Approximate values from a learned model for possibly hypothetical materials (not calculations)

compound; space group; case; functional; remark; result
non-crystalline La2O3–HfO2 (61.3 mol% La2O3, 38.7 mol% HfO2); -; -; ML-r²SCAN+rVV10; a learned potential made the glass; density 6.94 g/cm3
SbICl2; Pnma, orthorhombic; -; ML-r²SCAN+rVV10, quasi-harmonic to first order; -; mean linear thermal expansion coefficient at room temperature from r2SCAN 35.3 ×10⁻⁶ K⁻¹
bilayer AuAgBr4; -; -; ML-r²SCAN+rVV10; this method failed a lab check; energy per unit area required to separate the layers 0.246 J/m2
Fe2B on AlN(0001); -; -; ML-r²SCAN with HSE06 band edges; this method failed a lab check; Ec − EF at the interface 2.68 eV
Ta9O21(PO4); I-4; -; ML-DFT-r2SCAN; -; static dielectric constant ε0 34.6
Sn2GeBi4As2O15; Pnma, orthorhombic; -; ML-DFT-r2SCAN; without LO-TO splitting; highest Γ-point phonon frequency 845 cm^-1
GaNaK2O3; Cmme, orthorhombic; -; ML-DFT-r2SCAN; -; predicted electronic band gap 3.42 eV
In0.625Al0.375As0.9375Sb0.0625/Ga0.5In0.5P heterojunction on InP(001); -; -; ML-HSE06 + SOC; this method failed a lab check; CBM of In0.5Ga0.5P relative to In0.625Al0.375As0.9375Sb0.0625 0.17 eV
Li(110) on KBr(001) (rock salt structure); -; -; ML-r²SCAN+rVV10 with HSE06 band edges; -; Ec − EF at the interface 0.90 eV
cesium niobate(001) surface; C2/m, monoclinic; -; ML-DFT-r2SCAN; -; VBM depth below vacuum 4.38 eV
Ag2SbAlS4(010) surface; Pmn21, orthorhombic; from the bulk band edges; ML-DFT-r2SCAN; -; VBM depth below vacuum 5.78 eV
NaS2; I4/mmm; -; ML-DFT-r2SCAN; -; elastic shear modulus 12.0 GPa
orthorhombic scandium(III) selenide (001) grown on hexagonal cadmium sulfide (10-10); -; -; ML-r²SCAN+rVV10 with HSE06 band edges; -; VBM of Sc2Se3 relative to CdS 0.91 eV
Al3Cr8Ag3Te4O42; I4; Ag and Al on each other's sites, charge: 0; ML-DFT-r2SCAN; -; close anti-site pair energy 1.16 eV
Au4Pd5; C2/m, monoclinic; -; ML-r²SCAN+rVV10; -; K0 184 GPa
BaSrSe2O8; R-3, rhombohedral; -; ML-DFT-r2SCAN; -; K0 46.3 GPa
In4ZnBaSe8; Pmm2, orthorhombic; -; ML-DFT-r2SCAN; without LO-TO splitting; highest Γ-point phonon frequency 253 cm^-1
AlNi2Sn6Ge2Ru8; Pmmm, orthorhombic; -; ML-DFT-r2SCAN; -; E_form -0.18 eV atom⁻¹
amorphous Ti87Zn13 oxide; -; -; ML-r²SCAN+rVV10; a learned potential made the glass; formation energy per atom -3.14 eV atom⁻¹
non-crystalline PbO–ZrO2–SiO2–TeO2 (53 mol% PbO, 22 mol% ZrO2, 14 mol% SiO2, 11 mol% TeO2); -; -; ML-r²SCAN+rVV10; a learned potential made the glass; density 6.61 g/cm3
rhodium(111) on rhombohedral perovskite-type lanthanum aluminate (10−14); -; -; ML-r²SCAN+rVV10; this method failed a lab check; reversible work per unit area to separate the interface into two free surfaces 1.49 J/m2
orthorhombic scandium monosilicide (111)/cubic gallium nitride (110) interface; -; -; ML-r²SCAN+rVV10; this method failed a lab check; work per unit area to separate the interface into two free surfaces 2.11 J/m2
non-crystalline TiO2–ZrO2–Ta2O5 (65.3 mol% TiO2, 32.7 mol% ZrO2, 2 mol% Ta2O5); -; -; ML-r²SCAN+rVV10; a learned potential made the glass; modulus of elasticity 128 GPa
a-Si0.7Al0.3O1.13N0.48/AlGaAs2 gate stack; -; -; ML-r²SCAN with hybrid band edges; "a learned potential made the glass; this method failed a lab check"; CBO (barrier for electrons) 2.21 eV